Neural-network predictions for materials that may not exist (not simulated directly).

ML-r2SCAN+rVV10 shifted to the HSE06 gap run on C13F18ClNO2 (P-1, triclinic) finished: theoretical maximum power conversion efficiency of a 0.5 μm thick solar cell from direct absorption = 0.2 %
ML-r2SCAN shifted to the HSE06 gap + spin-orbit coupling run on ZnRh2SnO6 (P4/nmm) finished: theoretical maximum power conversion efficiency of a 0.5 μm thick solar cell from direct absorption = 7.5 %
ML-r2SCAN+U shifted to the HSE06 gap run on CoPtVO6 (P2_1, monoclinic) finished: theoretical maximum power conversion efficiency of a 0.5 μm thick solar cell from direct absorption = 25.9 %
ML-r2SCAN+rVV10 shifted to the HSE06 gap run on KHgS (C2/m, monoclinic) finished: theoretical maximum power conversion efficiency of a 0.5 μm thick solar cell from direct absorption = 7.9 %
ML-r2SCAN+rVV10 shifted to the HSE06 gap run on NaScSePo (P63mc) finished: theoretical maximum power conversion efficiency of a 0.5 μm thick solar cell from direct absorption = 13.8 %
ML-r2SCAN shifted to the HSE06 gap run on Li8RuO6 (P1, triclinic) finished: theoretical maximum power conversion efficiency of a 0.5 μm thick solar cell from direct absorption = 15.2 %
ML-r2SCAN+rVV10 shifted to the HSE06 gap run on C10H9Cl2NO3 (P-1, triclinic) finished: theoretical maximum power conversion efficiency of a 0.5 μm thick solar cell from direct absorption = 1.1 %
ML-r2SCAN shifted to the HSE06 gap run on CaTa2O4 (Pmma, orthorhombic) finished: theoretical maximum power conversion efficiency of a 0.5 μm thick solar cell from direct absorption = 12.1 %
ML-r2SCAN shifted to the HSE06 gap run on Ho(NO3)3 (P2_1/c, monoclinic) finished: theoretical maximum power conversion efficiency of a 0.5 μm thick solar cell from direct absorption = 0.0 %
ML-r2SCAN shifted to the HSE06 gap run on Mg6RuO8 (Fm-3m) finished: theoretical maximum power conversion efficiency of a 0.5 μm thick solar cell from direct absorption = 5.6 %
ML-r2SCAN+rVV10 shifted to the HSE06 gap run on Ag3HgBr3 (C2/m, monoclinic) finished: theoretical maximum power conversion efficiency of a 0.5 μm thick solar cell from direct absorption = 13.1 %
ML-r2SCAN shifted to the HSE06 gap run on AcCuNpO6 (C2, monoclinic) finished: theoretical maximum power conversion efficiency of a 0.5 μm thick solar cell from direct absorption = 6.1 %
ML-r2SCAN+rVV10 shifted to the HSE06 gap run on RbKGeSeS2 (C2/m, monoclinic) finished: theoretical maximum power conversion efficiency of a 0.5 μm thick solar cell from direct absorption = 1.8 %
ML-r2SCAN+U shifted to the HSE06 gap run on AlTa3O6 (C2, monoclinic) finished: theoretical maximum power conversion efficiency of a 0.5 μm thick solar cell from direct absorption = 22.3 %
ML-r2SCAN+rVV10 shifted to the HSE06 gap run on Rb3Y3USe8 (Pmmn, orthorhombic) finished: theoretical maximum power conversion efficiency of a 0.5 μm thick solar cell from direct absorption = 6.7 %
ML-r2SCAN+rVV10 shifted to the HSE06 gap run on CsCuTe (Pnma, orthorhombic) finished: theoretical maximum power conversion efficiency of a 0.5 μm thick solar cell from direct absorption = 11.8 %